# ML estimates (not first-principles results)

Calculations on the junction between Ga0.3125Al0.6875As and InAs grown on InP(001) with ML-HSE06 + SOC (remark: this method failed a lab check) yield a conduction band lineup (InAs measured from Al0.6875Ga0.3125As) of -0.90 eV. Calculations on the junction between GaSb and Al0.5Ga0.5As0.125Sb0.875 grown on InP(110) with ML-HSE06 + SOC (remark: this method failed a lab check) yield a conduction band lineup (Al0.5Ga0.5As0.125Sb0.875 measured from GaSb) of 0.07 eV. Calculations on In0.8125Ga0.1875As/In0.25Al0.375Ga0.375As on In0.5Al0.5As(001) with ML-HSE06 + SOC (remark: this method failed a lab check) yield a conduction band lineup (In0.25Al0.375Ga0.375As measured from In0.8125Ga0.1875As) of 0.59 eV. With ML-HSE06 + SOC, we obtain for the junction between AlP0.375As0.625 and Al0.5625Ga0.4375As0.6875P0.3125 grown on Ge(110) (remark: this method failed a lab check) a conduction band lineup (Al0.5625Ga0.4375As0.6875P0.3125 measured from AlAs0.625P0.375) of 0.25 eV. Calculations on the junction between GaSb0.3125As0.6875 and Al0.4375Ga0.5625As0.5625Sb0.4375 grown on GaAs(001) with ML-HSE06 + SOC (remark: this method failed a lab check) yield a conduction band lineup (Al0.4375Ga0.5625As0.5625Sb0.4375 measured from GaAs0.6875Sb0.3125) of 0.24 eV. With ML-HSE06 + SOC, we obtain for the junction between GaSb0.8125As0.1875 and In0.25Al0.75As0.1875Sb0.8125 grown on GaSb(001) (remark: this method failed a lab check) a conduction band lineup (In0.25Al0.75As0.1875Sb0.8125 measured from GaAs0.1875Sb0.8125) of 0.69 eV. With ML-HSE06 + SOC, we obtain for the junction between GaP0.0625As0.9375 and Al0.8125Ga0.1875As0.5Sb0.5 grown on GaAs(110) (remark: this method failed a lab check) a conduction band lineup (Al0.8125Ga0.1875As0.5Sb0.5 measured from GaAs0.9375P0.0625) of -0.06 eV. With ML-HSE06 + SOC, we obtain for the junction between MgSe0.125S0.875 and Si0.65625Ge0.21875Sn0.125 grown on Ge(110) (remark: this method failed a lab check) a conduction band lineup (Si0.65625Ge0.21875Sn0.125 measured from MgS0.875Se0.125) of -0.62 eV. Calculations on the junction between In0.6875Ga0.3125As0.5625Sb0.4375 and AlSb0.8125As0.1875 grown on In0.6875Ga0.3125As(001) with ML-HSE06 + SOC (remark: this method failed a lab check) yield a conduction band lineup (AlAs0.1875Sb0.8125 measured from In0.6875Ga0.3125As0.5625Sb0.4375) of 0.84 eV. With ML-HSE06 + SOC, we obtain for the junction between In0.8125Al0.1875As0.5P0.5 and Ga0.0625In0.9375P grown on In0.6875Ga0.3125P(001) (remark: this method failed a lab check) a conduction band lineup (In0.9375Ga0.0625P measured from In0.8125Al0.1875As0.5P0.5) of -0.03 eV. Calculations on the junction between Ge0.78125Si0.21875 and ZnSe0.8125S0.1875 grown on Si(001) with ML-HSE06 + SOC (remark: this method failed a lab check) yield a conduction band lineup (ZnS0.1875Se0.8125 measured from Si0.21875Ge0.78125) of 0.02 eV. Calculations on the junction between Al0.8125In0.1875As and AlP0.75As0.25 grown on GaSb(001) with ML-HSE06 + SOC (remark: this method failed a lab check) yield a conduction band lineup (AlAs0.25P0.75 measured from In0.1875Al0.8125As) of -0.35 eV. With ML-HSE06 + SOC, we obtain for Al0.8125Ga0.1875P/In0.0625Al0.9375P on In0.0625Al0.9375P(001) (remark: this method failed a lab check) a conduction band lineup (In0.0625Al0.9375P measured from Al0.8125Ga0.1875P) of -0.06 eV. With ML-HSE06 + SOC, we obtain for the junction between Ga0.875In0.125As and Al0.9375In0.0625P grown on GaP(110) (remark: this method failed a lab check) a conduction band lineup (In0.0625Al0.9375P measured from In0.125Ga0.875As) of -0.15 eV. Calculations on ZnTe/MgSe0.3125Te0.6875 on CdTe(001) with ML-HSE06 + SOC (remark: this method failed a lab check) yield a conduction band lineup (MgSe0.3125Te0.6875 measured from ZnTe) of 0.29 eV. With ML-HSE06 + SOC, we obtain for the junction between Zn0.875Mg0.125O and Ga0.375Al0.625N grown on GaN(10−10) (remark: this method failed a lab check) a conduction band lineup (Al0.625Ga0.375N measured from Mg0.125Zn0.875O) of 0.85 eV. Calculations on the junction between ZnSe and In0.5Al0.3125Ga0.1875P grown on GaAs(001) with ML-HSE06 + SOC (remark: this method failed a lab check) yield a conduction band lineup (In0.5Al0.3125Ga0.1875P measured from ZnSe) of 0.19 eV. With ML-HSE06 + SOC, we obtain for the junction between In0.5625Al0.4375As0.75Sb0.25 and In0.5625Ga0.4375As0.0625P0.9375 grown on InAs(001) (remark: this method failed a lab check) a conduction band lineup (In0.5625Ga0.4375As0.0625P0.9375 measured from In0.5625Al0.4375As0.75Sb0.25) of -0.13 eV. Calculations on the junction between Ga0.75Al0.25N and Zn0.9375Cd0.0625O grown on Cd0.0625Zn0.9375O(10−10) with ML-HSE06 + SOC (remark: this method failed a lab check) yield a conduction band lineup (Cd0.0625Zn0.9375O measured from Al0.25Ga0.75N) of -0.66 eV. Calculations on In0.0625Al0.3125Ga0.625Sb/In0.375Al0.625Sb on In0.6875Al0.3125Sb(110) with ML-HSE06 + SOC (remark: this method failed a lab check) yield a conduction band lineup (In0.375Al0.625Sb measured from In0.0625Al0.3125Ga0.625Sb) of 0.49 eV. Calculations on In0.5Ga0.5As/AlAs on InP(001) with ML-HSE06 + SOC (remark: this method failed a lab check) yield a conduction band lineup (AlAs measured from In0.5Ga0.5As) of 0.59 eV. With ML-HSE06 + SOC, we obtain for AlP/Al0.875Ga0.125As on Al0.8125Ga0.1875P(001) (remark: this method failed a lab check) a conduction band lineup (Al0.875Ga0.125As measured from AlP) of 0.19 eV. Calculations on the junction between In0.125Ga0.875As0.6875Sb0.3125 and Al0.4375Ga0.5625As0.375P0.625 grown on GaAs(110) with ML-HSE06 + SOC (remark: this method failed a lab check) yield a conduction band lineup (Al0.4375Ga0.5625As0.375P0.625 measured from In0.125Ga0.875As0.6875Sb0.3125) of 0.23 eV. With ML-HSE06 + SOC, we obtain for the junction between GaSb and Al0.9375In0.0625P grown on GaP(001) (remark: this method failed a lab check) a conduction band lineup (In0.0625Al0.9375P measured from GaSb) of -0.10 eV. With ML-HSE06 + SOC, we obtain for the junction between Ge0.6875Si0.3125 and Ge0.71875Si0.28125 grown on Si(110) (remark: this method failed a lab check) a conduction band lineup (Si0.28125Ge0.71875 measured from Si0.3125Ge0.6875) of 0.00 eV. Calculations on the junction between InAs and Hg0.5Zn0.5S0.5Se0.5 grown on InP(001) with ML-HSE06 + SOC (remark: this method failed a lab check) yield a conduction band lineup (Hg0.5Zn0.5S0.5Se0.5 measured from InAs) of 0.01 eV. Calculations on Cd0.25Mg0.75Te/Hg0.5Cd0.5Se0.0625Te0.9375 on CdTe(001) with ML-HSE06 + SOC (remark: this method failed a lab check) yield a conduction band lineup (Hg0.5Cd0.5Se0.0625Te0.9375 measured from Cd0.25Mg0.75Te) of -1.35 eV. Calculations on GaAs0.625P0.375/GaAs on InP(001) with ML-HSE06 + SOC (remark: this method failed a lab check) yield a conduction band lineup (GaAs measured from GaAs0.625P0.375) of -0.17 eV. With ML-HSE06 + SOC, we obtain for the junction between In0.25Al0.75As0.375P0.625 and Al0.5In0.5P grown on Si0.75Ge0.25(001) (remark: this method failed a lab check) a conduction band lineup (In0.5Al0.5P measured from In0.25Al0.75As0.375P0.625) of 0.07 eV. With ML-HSE06 + SOC, we obtain for the junction between InAs and CdSe0.4375S0.5625 grown on In0.8125Al0.1875As(110) (remark: this method failed a lab check) a conduction band lineup (CdS0.5625Se0.4375 measured from InAs) of 0.21 eV. With ML-HSE06 + SOC, we obtain for Al0.3125Ga0.6875As/AlAs0.875Sb0.125 on GaAs(110) (remark: this method failed a lab check) a conduction band lineup (AlAs0.875Sb0.125 measured from Al0.3125Ga0.6875As) of -0.25 eV. With ML-HSE06 + SOC, we obtain for Si/Si0.9375Ge0.0625 on Si0.875Ge0.125(001) (remark: this method failed a lab check) a conduction band lineup (Si0.9375Ge0.0625 measured from Si) of 0.04 eV.